ML estimates for possibly hypothetical materials (not first-principles results)

[ML-r2SCAN] glassy Ti₀.₄₄Si₀.₃₃Al₀.₁₅Ta₀.₀₈Ox (remark: a learned potential made the glass): formation energy = -2.97 eV atom⁻¹
[ML-r2SCAN] glassy Al-Si-Sc-O-N (cation ratio Al:Si:Sc = 36:35:29, N/(N+O) = 0.28) (remark: a learned potential made the glass): formation energy = -2.64 eV atom⁻¹
[ML-r2SCAN] glassy Si₀.₄₆Mg₀.₄₁Ti₀.₁₃Ox (remark: a learned potential made the glass): formation energy = -2.96 eV atom⁻¹
[ML-r2SCAN+D3] glassy Ge–Sb–S (13 at.% Ge, 12 at.% Sb and 75 at.% S) (remark: a learned potential made the glass): formation energy = -0.13 eV atom⁻¹
[ML-r2SCAN] glassy Si-Sr-O-N (cation ratio Si:Sr = 94:6, N/(N+O) = 0.3) (remark: a learned potential made the glass): formation energy = -2.28 eV atom⁻¹
[ML-r2SCAN] amorphous Si36Al35La29 oxynitride with 34% N (remark: a learned potential made the glass): formation energy = -2.57 eV atom⁻¹
[ML-r2SCAN] amorphous Al60Si28Y12 oxide (remark: a learned potential made the glass): formation energy = -3.15 eV atom⁻¹
[ML-r2SCAN+D3] amorphous As55Se45 (remark: a learned potential made the glass): formation energy = 0.02 eV atom⁻¹
[ML-r2SCAN] glassy Si-Ta-Al-O-N (cation ratio Si:Ta:Al = 63:34:3, N/(N+O) = 0.32) (remark: a learned potential made the glass): formation energy = -2.22 eV atom⁻¹
[ML-r2SCAN+D3] glassy As–Te–Se (17 at.% As, 58 at.% Te and 25 at.% Se) (remark: a learned potential made the glass): formation energy = 0.08 eV atom⁻¹
[ML-r2SCAN] glassy Si₀.₅₇Mg₀.₂₁Y₀.₁₄Sc₀.₀₈Ox (remark: a learned potential made the glass): formation energy = -3.11 eV atom⁻¹
[ML-r2SCAN+D3] glassy Si–As–Sb–Se (24 at.% Si, 15 at.% As, 15 at.% Sb and 46 at.% Se) (remark: a learned potential made the glass): formation energy = -0.18 eV atom⁻¹
[ML-r2SCAN] amorphous Al43As33Mg24 oxynitride with 39% N (remark: a learned potential made the glass): formation energy = -2.00 eV atom⁻¹
[ML-r2SCAN+D3] glassy As–Sb–S (21 at.% As, 19 at.% Sb and 60 at.% S) (remark: a learned potential made the glass): formation energy = -0.12 eV atom⁻¹
[ML-r2SCAN] glassy Sr₀.₅₄Mg₀.₃₂Si₀.₁₄Ox (remark: a learned potential made the glass): formation energy = -2.98 eV atom⁻¹
[ML-r2SCAN] amorphous Mg55Si45 oxide (remark: a learned potential made the glass): formation energy = -2.93 eV atom⁻¹
[ML-r2SCAN+D3] glassy Ga–Si–As–S (6 at.% Ga, 8 at.% Si, 26 at.% As and 60 at.% S) (remark: a learned potential made the glass): formation energy = -0.27 eV atom⁻¹
[ML-r2SCAN] glassy La₀.₅Al₀.₃₇Si₀.₁₃Ox (remark: a learned potential made the glass): formation energy = -3.42 eV atom⁻¹
[ML-r2SCAN+D3] glassy Ga–Ge–S (17 at.% Ga, 26 at.% Ge and 57 at.% S) (remark: a learned potential made the glass): formation energy = -0.41 eV atom⁻¹
[ML-r2SCAN+D3] glassy Ge–Si–Te (42 at.% Ge, 18 at.% Si and 40 at.% Te) (remark: a learned potential made the glass): formation energy = 0.07 eV atom⁻¹
[ML-r2SCAN] glassy Si-Al-O-N (cation ratio Si:Al = 55:45, N/(N+O) = 0.4) (remark: a learned potential made the glass): formation energy = -2.18 eV atom⁻¹
[ML-r2SCAN+D3] glassy In–Si–Te–S (14 at.% In, 26 at.% Si, 18 at.% Te and 42 at.% S) (remark: a learned potential made the glass): formation energy = -0.44 eV atom⁻¹
[ML-r2SCAN+D3] glassy Si–As–Te–S (12 at.% Si, 25 at.% As, 35 at.% Te and 28 at.% S) (remark: a learned potential made the glass): formation energy = -0.13 eV atom⁻¹
[ML-r2SCAN] glassy Si-Mg-Ta-O-N (cation ratio Si:Mg:Ta = 76:15:9, N/(N+O) = 0.26) (remark: a learned potential made the glass): formation energy = -2.35 eV atom⁻¹